# Surrogate-model predictions

Calculations on a Mo(110) contact to monolayer HfSe2 with ML-r2SCAN+rVV10 with HSE06 band edges (remark: this method failed a lab check) yield an n-type Schottky barrier height of 0.22 eV.